# Properties predicted by machine learning for materials that may not exist (not simulated directly)

Sc₂Ti₂VSi₃ (P4/nmm) / ML-r2SCAN meta-GGA / Curie Weiss temperature 12 K
Mg6AuZn5 (P2/m) / ML-r2SCAN meta-GGA / interband ε2 (1.5 eV) 22.7